Estimates, from a fitted model

For each compound: ML-estimated volume per atom [Å³]; ML-estimated formation enthalpy per atom [eV per atom]
TiPu2Br8: 29.6 -1.8
ZnNpO3F6: 14.87 -2.3
UH4F2O4: 11.49 -2.0
Rb2Am2IrCl12: 28.1 -1.9